Machine-learning estimates, not calculations

Within ML-HSE06, S on O's site next to S on O's site in ZrSiO4 [I41/amd] is found to have a complex binding energy for total charge +2 of 1.5 eV.

Fe on the Ga site beside Fe at a Ga site in β-Ga2O3 was studied in ML-estimated HSE06, where its binding energy with pair and constituents neutral equals 0.1 eV.

Within ML-HSE06, Si-site vanadium paired with interstitial Cu in 4H-SiC is found to have a pairing energy ((vanadium_Si-Cuᵢ)²⁺ formed from vanadium_Si⁺ + Cuᵢ⁺, positive = bound) of 0.22 eV.

Within ML-estimated HSE06, a complex of C in place of one Si atom and a Ga atom occupying a Ge site in zinc-blende SiGe (an ordered alloy) is found to have a binding energy for all-neutral constituents of 0.24 eV.

Iron on the gallium site next to potassium in place of one gallium atom in ZB GaAs was studied in ML-predicted HSE06, where its neutral binding energy equals 0.37 eV.

Within ML-estimated HSE06, B on the Ge sublattice with one H atom in an interstitial position as its nearest neighbour in quartz-type GeO2 is found to have an equilibrium binding energy at the conduction band's bottom of 0.29 eV.

Within ML-HSE06, a complex of Cd substituting for Zn and an extra, interstitial Co atom in zinc-blende ZnTe is found to have a E_B (neutral) of 0.12 eV.

The first-neighbour pair formed by Nb occupying one Hf site and one Ni atom in place of a host Hf atom in monoclinic HfO2 [P21/c] was studied in ML-HSE06, where its binding energy at E_F = the host's own trapped hole's level equals -0.39 eV.

Si on the Sn sublattice next to the Ga_Sn substitutional defect in rutile SnO2 was studied in surrogate HSE06, where its complex binding energy, Ga_Sn(0) + Si_Sn(0) → Ga_Sn–Si_Sn(0) equals 0.59 eV.

Within estimated HSE, a pair made of Br at the O position and the vanadium interstitial in low quartz (SiO2) is found to have a binding energy (positive if they attract) (Fermi level at mid-gap) of -0.26 eV.

A nearest-neighbor pair of tin replacing a cerium atom and germanium in place of one cerium atom in ceria (CeO2) was studied in ML-estimated HSE06, where its stabilization energy of the pair in Ge_Ce(+1) + Sn_Ce(+1) → Ge_Ce–Sn_Ce(+2) equals 0.3 eV.

The Ca_Zr-V_Zr pair in monoclinic ZrO2 [P21/c] was studied in estimated HSE06, where its pair binding energy (Ca_Zr(-2) + v_Zr(-2) → Ca_Zr–v_Zr(-4)) equals 0.29 eV.

Within estimated HSE06, the Hf_Zn substitutional defect and O on the Zn sublattice on neighbouring sites in InGaZnO4 [P2/m] (an ordered alloy) is found to have a complex binding energy, Hf_Zn(+2) + O_Zn(+1) → Hf_Zn–O_Zn(+3) of -0.01 eV.

A nearest-neighbor pair of Ta in place of one Zn atom and Li at a Zn site in wurtzite ZnO was studied in estimated HSE06, where its fixed-charge binding energy (q = +1) equals 1.09 eV.

A complex of Ag substituting for Cd and a Ti_Cd substitution in zinc-blende CdTe was studied in ML-estimated HSE06, where its binding energy (positive if they attract) (between neutral defects) equals 1.02 eV.

Within surrogate HSE06, F occupying one N site with a single H interstitial as its nearest neighbour in cubic BN is found to have a binding energy of the complex formed via F_N(0) + H_i(-1) → F_N–H_i(-1) of 1.95 eV.

The Mo-on-Ga substitution directly beside an interstitial Ga atom in wurtzite GaN was studied in estimated HSE06, where its binding energy (positive if they attract) (Fermi level at the conduction band's bottom) equals 1.96 eV.

An Ag atom occupying a C site paired with a Mg_C substitution in C [Fd-3m] was studied in estimated HSE06, where its charge-conserving binding energy for Ag_C(0) + Mg_C(0) → Ag_C–Mg_C(0) equals 7.91 eV.

Within ML-estimated HSE06, the Ga_Hf-Zn_Zr pair in HfZrO4 [Pc] (an ordered alloy) is found to have an equilibrium binding energy at the host's own trapped hole's level of 0.7 eV.

Within surrogate HSE06, the first-neighbour pair formed by the C-on-Ge substitution and Sb substituting for Ge in germanium is found to have a binding energy with the Fermi level at mid-gap of -0.05 eV.

Within ML-predicted HSE06, a nearest-neighbor pair of Ta substituting for Al and La on the Al site in wurtzite AlN [P63mc] is found to have a binding energy (positive if they attract) (Fermi level at the conduction band's bottom) of 0.6 eV.

Li on Al's site next to Sb on Al's site in α-Al2O3 was studied in ML-predicted HSE06, where its binding energy of the complex formed via Li_Al(-2) + Sb_Al(+2) → Li_Al–Sb_Al(0) equals 2.12 eV.

The Ag_Si-Se_Si pair in c-Si was studied in surrogate HSE06, where its binding energy for E_F pinned at the conduction band's bottom equals 2.04 eV.

Within surrogate HSE06 hybrid DFT, B on Si's site next to interstitial vanadium (V, which isn't a vacancy) in β-Si3N4 [P63/m] is found to have an E_bind (B_Si (q = -1) + vanadium_i (q = 0) → (B_Si-vanadium_i) (q = -1), energy cost of separating the pair) of 0.59 eV.

The Ge_Ga-Na_Ga pair in zinc-blende GaSb was studied in ML-HSE06, where its neutral binding energy equals 1.11 eV.

The Ti_In-Be_i pair in zinc-blende InP [F-43m] was studied in ML-HSE06, where its complex binding energy, Ti_In(+1) + Be_i(+2) → Ti_In–Be_i(+3) equals -0.57 eV.

The Na_In substitutional defect adjacent to the C interstitial in bixbyite In2O3 [Ia-3] was studied in ML-predicted HSE06, where its pair binding energy for a Fermi level at the conduction band's bottom equals 2.44 eV.